# Machine-learning estimates for real and hypothetical materials

With ML-r2SCAN+rVV10, we obtain for amorphous Sb<sub>53</sub>Te<sub>28</sub>Se<sub>19</sub> (at.%) (remark: a learned potential made the glass) a formation energy relative to the pure elements of -0.01 eV/atom.
With ML-r2SCAN and HSE06, we obtain for Be<sub>3</sub>N<sub>2</sub> (Cmc2<sub>1</sub>) a static relative permittivity of 9.9.
Calculations on a single zirconium impurity atom in Sb (R-3m) with ML-r2SCAN+rVV10 yield a solution enthalpy referenced to the pure solute element of 0.27 eV.
With ML-DFT (r2SCAN), we obtain for LiAl3Ag2Se6 (P63cm) an isotopically pure average lattice thermal conductivity at 300 K (r2SCAN, BTE) of 1.07 W/m-K.